Calculated results with some random noise added

According to approximate HSE, a vacancy–Ge defect pair (V_O–Ge_Al) in α-Al2O3 (remark: Ge_Al–v_O can rearrange into a lower defect) has a binding energy of the complex (positive = bound) for neutral defects of 2.25 eV.
At the approximate HSE level, a Ta–C defect pair (Ta_Mo–C_S) in 2H-MoS2 (No. 194) shows a binding energy of the complex (positive = bound) for Fermi level at the valence band maximum of -0.39 eV.
At the approximate HSE level, an O–C defect pair (O_N–C_N) in wurtzite GaN shows a binding energy of the complex (positive = bound) for neutral defects of 2.5 eV.
At the approximate HSE level, Cl on O's site next to Sn on Zn's site in wurtzite ZnO (P63mc) shows a binding energy of the complex (positive = bound) for neutral defects of -1.15 eV.
According to approximate HSE, an oxygen–germanium divacancy (V_O–V_Ge) in alpha-quartz GeO2 (No. 152) (remark: the host may rearrange around v_Ge–v_O(-4); v_Ge–v_O(-4) may not be converged; v_Ge–v_O can rearrange into a lower defect; v_Ge(-4) may not be converged; v_Ge can rearrange into a lower defect) has a binding energy of the complex (positive = bound) for (V_Ge–V_O)^-4 from V_Ge^-4 + V_O^0 of 0.96 eV.
At the approximate HSE level, Mo on In's site next to Zn on In's site in bixbyite In2O3 (Ia-3) (remark: the host may rearrange around Zn_In(+1)) shows a binding energy of the complex (positive = bound) for Fermi level at the host's own trapped hole's level of 0.57 eV.
According to approximate HSE, a vacancy–Zn defect pair (V_Ga–Zn_Ga) in zinc-blende GaSb has a binding energy of the complex (positive = bound) for (Zn_Ga–V_Ga)^-4 from Zn_Ga^-1 + V_Ga^-3 of -0.86 eV.
According to approximate HSE, a Hf–Ca defect pair (Hf_Al–Ca_Al) in wurtzite AlN has a binding energy of the complex (positive = bound) for (Ca_Al–Hf_Al)^+1 from Ca_Al^0 + Hf_Al^+1 of 0.26 eV.
According to approximate HSE, a N–Mo defect pair (N_S–Mo_W) in 2H-WS2 (No. 194) has a binding energy of the complex (positive = bound) for (Mo_W–N_S)^0 from Mo_W^0 + N_S^0 of -0.03 eV.
At the approximate HSE level, Si on C's site next to Ti on Si's site in 4H-SiC (P63mc) shows a binding energy of the complex (positive = bound) for (Si_C–Ti_Si)^+3 from Si_C^+1 + Ti_Si^0 + 2 h⁺ of 1.46 eV.
At the approximate HSE level, a Sn–C defect pair (Sn_Ge–C_Si) in zinc-blende SiGe (compositionally ordered alloy) (remark: C_Si–Sn_Ge(0) can rearrange into a lower defect; C_Si(0) can rearrange into a lower defect; Sn_Ge(0) can rearrange into a lower defect) shows a binding energy of the complex (positive = bound) for neutral defects of 0.44 eV.
According to approximate HSE, a Sn–Se defect pair (Sn_Si–Se_Si) in diamond cubic Si (No. 227) has a binding energy of the complex (positive = bound) for neutral defects of 0.75 eV.
At the approximate HSE level, a H–N defect pair (H_i–N_O) in anatase TiO2 (No. 141) (remark: N_O–H_i(+6) may not be converged) shows a binding energy of the complex (positive = bound) for (N_O–H_i)^+6 from N_O^+5 + H_i^+1 of -0.19 eV.
According to approximate HSE, a vacancy–Na defect pair (V_Cu–Na_Cu) in cuprite Cu2O has a binding energy of the complex (positive = bound) for (Na_Cu–V_Cu)^-1 from Na_Cu^0 + V_Cu^-1 of 1.14 eV.
At the approximate HSE level, a B–Al defect pair (B_Si–Al_Si) in sinoite (Si2N2O) shows a binding energy of the complex (positive = bound) for neutral defects of 0.61 eV.
According to approximate HSE, Zr on Si's site next to Zr on Si's site in alpha-quartz SiO2 (P3221) has a binding energy of the complex (positive = bound) for Fermi level at the valence band maximum of 0.2 eV.
According to approximate HSE, La on Hf's site next to La on Hf's site in HfO2 (Pca21) has a binding energy of the complex (positive = bound) for Fermi level at the conduction band minimum of 0.02 eV.
According to approximate HSE, N on O's site next to a vacancy of Sc in cubic Sc2O3 (Ia-3) has a binding energy of the complex (positive = bound) for Fermi level in the middle of the gap of 0.04 eV.
At the approximate HSE level, a S–C defect pair (S_Ge–C_Ge) in diamond-cubic Ge (No. 227) shows a binding energy of the complex (positive = bound) for neutral defects of 0.79 eV.
According to approximate HSE, Ge on La's site next to Y on La's site in hexagonal La2O3 (P-3m1) (remark: the host may rearrange around Ge_La–Y_La(-3)) has a binding energy of the complex (positive = bound) for (Ge_La–Y_La)^-3 from Ge_La^-3 + Y_La^0 of 0.04 eV.
According to approximate HSE, a vacancy–Ag defect pair (V_Zn–Ag_Zn) in zinc-blende ZnS (No. 216) (remark: Ag_Zn–v_Zn can rearrange into a lower defect) has a binding energy of the complex (positive = bound) for (Ag_Zn–V_Zn)^-3 from Ag_Zn^-1 + V_Zn^-2 of -0.97 eV.
According to approximate HSE, a Ti–N defect pair (Ti_Hf–N_O) in hafnon (HfSiO4) has a binding energy of the complex (positive = bound) for (N_O–Ti_Hf)^-3 from N_O^-1 + Ti_Hf^-2 of -1.55 eV.
At the approximate HSE level, a vacancy–Y defect pair (V_F–Y_Ca) in cubic CaF2 (calcium fluoride) (No. 225) shows a binding energy of the complex (positive = bound) for (Y_Ca–V_F)^0 from Y_Ca^+1 + V_F^-1 of 0.8 eV.
At the approximate HSE level, I on Te's site next to a vacancy of Cd in zinc-blende CdTe (F-43m) shows a binding energy of the complex (positive = bound) for (I_Te–V_Cd)^+1 from I_Te^+1 + V_Cd^0 of 0.89 eV.
At the approximate HSE level, a La–C defect pair (La_Zr–C_O) in baddeleyite (ZrO2) (remark: the host may rearrange around C_O–La_Zr(+5); C_O–La_Zr(+5) may not be converged; C_O(+6) may not be converged) shows a binding energy of the complex (positive = bound) for (C_O–La_Zr)^+5 from C_O^+6 + La_Zr^-1 of 1.64 eV.
At the approximate HSE level, F on O's site next to interstitial H in ZrSiO4 (I41/amd) shows a binding energy of the complex (positive = bound) for (F_O–H_i)^0 from F_O^+1 + H_i^-1 of 1.61 eV.
At the approximate HSE level, a vacancy–Si defect pair (V_In–Si_In) in CuAu-type GaInAs2 (compositionally ordered alloy) (remark: v_In can rearrange into a lower defect) shows a binding energy of the complex (positive = bound) for (Si_In–V_In)^-2 from Si_In^+1 + V_In^-2 + e⁻ of 0.65 eV.
According to approximate HSE, Be on B's site next to interstitial H in BN (F-43m) has a binding energy of the complex (positive = bound) for (Be_B–H_i)^-2 from Be_B^-1 + H_i^-1 of -0.54 eV.
According to approximate HSE, N on O's site next to interstitial H in rhombohedral LaAlO3 (R-3c) has a binding energy of the complex (positive = bound) for neutral defects of 4.52 eV.
According to approximate HSE, a Zn–S defect pair (Zn_Ga–S_O) in monoclinic Ga2O3 has a binding energy of the complex (positive = bound) for neutral defects of 0.79 eV.
At the approximate HSE level, a Mg–Be defect pair (Mg_C–Be_C) in diamond (C) shows a binding energy of the complex (positive = bound) for (Be_C–Mg_C)^-1 from Be_C^-1 + Mg_C^0 of 5.69 eV.
According to approximate HSE, a vacancy–N defect pair (V_O–N_O) in cubic Y2O3 (No. 206) has a binding energy of the complex (positive = bound) for neutral defects of 1.71 eV.